Predictions of a model fitted to DFT for known or invented materials (not simulated directly):

Within ML-r²SCAN, V2Ga6Cu3Pt [Pmmn] is found to have a predicted band gap E_g of 0.00 eV. The (013) surface plane of Be3Tl2Ge3 (beryllium thallium germanide) [Pnma, no. 62] was studied in ML-r²SCAN, where its surface formation energy equals 0.55 J/m2. Tb_Sr in SrCaZn2As3 (strontium calcium zinc arsenide) [C2/m, no. 12] (under the most favorable growth conditions for the defect) was studied in ML-r2SCAN with HSE06 band edges (remark: further charges may be stable), where its formation energy for E_F in the middle of the band gap equals 0.76 eV. Within ML-r2SCAN+rVV10, Cs3 S4 Te4 Y1 Zn5 [P222, no. 16] is found to have an electron band mass of 0.36 m0. I6 Ni3 O24 S2 Te4 [P6_3, no. 173] was studied in ML-r2SCAN+rVV10, where its bulk modulus equals 37.9 GPa. Within ML-r2SCAN+rVV10, a film of Hf(10-10) on trigonal SiO2(10-10) (remark: this method failed a lab check) is found to have a work of separation of 3.80 J/m2. Within ML-r²SCAN, intermetallic RhGa4Al [I4/mcm, no. 140] is found to have a bulk resistivity at room temperature of 67 μΩ-cm. Within ML-HSE, Ba7SrP4V4O24 [I-42m] is found to have a formation enthalpy of -2.85 eV per atom. Within ML-BEEF-vdW, on RPBE's structures, the (0001) C1 Hf1 Si1 surface [P6_3/mmc, no. 194] is found to have an energy of adsorption E_ad of hydrogen at the BEEF-vdW level of -0.68 eV. Within ML-r2SCAN+rVV10, Cl6 Eu4 O1 [P6_3mc, no. 186] (remark: without LO-TO splitting) is found to have an ω_max(Γ) of 389 cm⁻¹. Within ML-r2SCAN+rVV10, P21/c Ba2Bi2O5(10-1) on Fm-3m SrF2(110) (remark: this method failed a lab check) is found to have a work of separation of 0.65 J/m2. Within ML-r2SCAN+rVV10 with HSE06 band edges, a CaO(100)/ZnSiO3(100) stack is found to have a barrier height for holes going from CaO to ZnSiO3 of 1.34 eV. Within ML-r²SCAN, a dilute Ga impurity in beta-hafnium is found to have an enthalpy of dissolution of the solute from its elemental form of -0.62 eV. Within ML-r²SCAN, the (102) Gd2 O6 Se1 surface [I-42m, no. 121] is found to have a VBM depth below vacuum of 6.82 eV. The (11-23) surface of Sc6Ti9Al5N5 [R-3c] was studied in ML-r²SCAN, where its surface formation energy equals 1.94 J/m2. Within ML-r²SCAN, amorphous As84Al16 oxide (remark: a learned potential made the glass) is found to have an energy of formation (E_form) of -2.02 eV per atom. amorphous Sn24As11Sb32Se33 was studied in ML-r2SCAN+rVV10 (remark: a learned potential made the glass), where its E equals 29.4 GPa. amorphous In33Te25Se42 was studied in ML-r2SCAN+rVV10 (remark: a learned potential made the glass), where its gravimetric density equals 5.54 g/cm³. intermetallic NaTiAu3 [P-42_1m, no. 113] was studied in ML-HSE, where its formation enthalpy equals -0.38 eV per atom. Within ML-r²SCAN, the (110) intermetallic Ca3Ru4Sn4 surface [Immm, no. 71] is found to have a work function φ of 3.22 eV. Within ML-r²SCAN, C4 S1 V3 [Pm-3m, no. 221] is found to have an elastic shear modulus of 157 GPa. Within ML-r²SCAN, FrAlO5 (francium aluminum oxide) [Immm, no. 71] is found to have a hole effective mass of 3.5 m0. Within ML-r2SCAN+rVV10, the (102) Be1 Cu1 Ga1 Hg1 Te4 surface [I-4, no. 82] is found to have a surface formation energy of 0.46 J/m2. Within ML-r2SCAN+rVV10, P63/mmc Mg(10-11) on R3m MoS2(0001) (remark: this method failed a lab check) is found to have a work of separation of 0.65 J/m2.